Surrogate-model predictions

Calculations on FeNi₃(110) on Ag(110) with surrogate r2SCAN+rVV10 yield an ideal work of separation of 2.53 J m-2. Calculations on Ru₂Si(001) on NdSe(100) with surrogate r2SCAN+rVV10 yield an ideal work of separation of 2.34 J m-2. With surrogate r2SCAN+rVV10, we obtain for Pb(111) on Cr(111) an ideal work of separation of 2.22 J m-2. Calculations on I4/mmm In(110) on I4/mcm Fe2B(001) with surrogate r2SCAN+rVV10 yield an ideal work of separation of 2.55 J m-2. With surrogate r2SCAN+rVV10, we obtain for Hf(101̄0) on ZrGe₂(021) an ideal work of separation of 3.3 J m-2. With surrogate r2SCAN+rVV10, we obtain for Cr(110) on Zr-ended SrZrO3(010) (orthorhombic perovskite structure) (remark: this method failed a lab check: a work of adhesion's change between two substrates) an ideal work of separation of 1.74 J m-2. With surrogate r2SCAN+rVV10, we obtain for the Na₂O(111)/Pd(111) interface (remark: this method failed a lab check: a work of adhesion's change between two substrates) an ideal work of separation of 0.75 J m-2. Calculations on P63/mcm Sc5Ge3(10-10) on P42/mnm SnO2(100) with surrogate r2SCAN+rVV10 (remark: this method failed a lab check: work of separation) yield an ideal work of separation of 5.12 J m-2. Calculations on Ru(0001) on BeO(0001)A with surrogate r2SCAN+rVV10 (remark: this method failed a lab check: work of separation) yield an ideal work of separation of 1.76 J m-2. With surrogate r2SCAN+rVV10, we obtain for CsBr(110) on ZnSnSb₂(100) an ideal work of separation of 0.19 J m-2. Calculations on Li(110) on RhSi(110) with surrogate r2SCAN+rVV10 yield an ideal work of separation of 2.4 J m-2. Calculations on ZrTe(101̄1) on InP(110) with surrogate r2SCAN+rVV10 (remark: this method failed a lab check: work of separation) yield an ideal work of separation of 1.71 J m-2. With surrogate r2SCAN+rVV10, we obtain for hexagonal NbN(101̄2) on RbIO₃(112̄0) (remark: this method failed a lab check: work of separation) an ideal work of separation of 4.61 J m-2. Calculations on SrTiO₃(110) on AuI(001) with surrogate r2SCAN+rVV10 yield an ideal work of separation of 0.23 J m-2. Calculations on P4/mmm TaRu(101) on Pm-3m Ni3Si(100) with surrogate r2SCAN+rVV10 yield an ideal work of separation of 5.17 J m-2. With surrogate r2SCAN+rVV10, we obtain for hexagonal Co(101̄1) on Ti₂AlN(0001) an ideal work of separation of 5.19 J m-2.